- P21/c La2Si2O7(001) on P21/m Y2S3(10-1): ML-r²SCAN+rVV10 with HSE06 band edges band offset VBM(La2Si2O7) − VBM(Y2S3) -2.3 eV
- P21/c SrNb2O6(010) on P21/m HfSe3(001): ML-r²SCAN+rVV10 with HSE06 band edges band offset VBM(SrNb2O6) − VBM(HfSe3) -1.7 eV
- CdF2(110) (Fm-3m) grown on InSe(0001) (R3m): ML-r²SCAN+rVV10 with HSE06 band edges band offset VBM(CdF2) − VBM(InSe) -2.9 eV
- InSb(110) (F-43m) grown on MgSe(100) (Fm-3m): ML-r²SCAN+rVV10 with HSE06 band edges band offset VBM(InSb) − VBM(MgSe) 1.0 eV
- Cu2CdSiTe4(001) (I-42m) grown on ScNiBi(110) (F-43m): ML-r²SCAN+rVV10 with HSE06 band edges band offset VBM(Cu2CdSiTe4) − VBM(ScNiBi) -0.7 eV
- Ag2SiS3(001) (P2_1/c) grown on SrF2(110) (Fm-3m): ML-r²SCAN+rVV10 with HSE06 band edges band offset VBM(Ag2SiS3) − VBM(SrF2) 3.6 eV
- TlInS2(0001) (P6_3/mmc) grown on Al4C3(0001) (R-3m): ML-r²SCAN+rVV10 with HSE06 band edges band offset VBM(TlInS2) − VBM(Al4C3) 0.4 eV
- RbLaSe2(0001) (R-3m) grown on SnO2(100) (P4_2/mnm): ML-r²SCAN+rVV10 with HSE06 band edges band offset VBM(RbLaSe2) − VBM(SnO2) 3.3 eV